## CsLaAsP3O12 (space group P21/m)
ML-r²SCAN results
remark: without LO-TO splitting
ω_max(Γ): 1281 cm⁻¹

## SrSb2B2O7 (space group R32)
ML-r²SCAN results
low-frequency dielectric constant: 12

## C16H12CdN6S4 (space group P21/c)
ML-r2SCAN+rVV10 results
hole effective mass: 7 m₀

## stack with a mixed oxide of boron (50%) and tantalum (50%) between amorphous SiO2 and amorphous HfO2
ML-r²SCAN results
remark: a learned potential made the glass; this method failed a lab check; the HfO2 is largely crystalline
shift in threshold voltage: -0.22 V

## Mg2Ti3O8 (space group P63mc)
ML-r2SCANh results
remark: without LO-TO splitting
ω_max(Γ): 753 cm⁻¹

## NiAu2Sn6(101) (space group C2/m)
ML-RPBE results
RPBE adsorption energy of C: 3.9 eV

## Cu4Bi4Te4Se3S (space group P2221)
ML-r2SCAN+rVV10 results
bulk elastic modulus: 49 GPa

## P-3m1 ZrTe2 (0001)/P63/mmc BN (0001) interface
ML-r2SCAN+rVV10 with HSE06 band edges results
remark: this method failed a lab check
Schottky barrier Φ_n: 3.7 eV